Estimates, from a fitted model

Columns: ML-estimated thermal conductivity κ [W/(cm K)]; ML-estimated θ_D [kelvin]; ML-estimated highest Raman-active frequency [cm^-1]; ML-estimated melting point [K]; ML-estimated modulus of rigidity [GPa]
BaH4O6S: 0.0108 292 2900 714 12.9
C3Ca3FeHoO12: 0.0247 485 1400 1380 43.6
HfI3Lu3O7Ti: 0.0230 241 770 1860 32.1
Ga2Na2Ti3: 0.0463 304 320 1156 27.8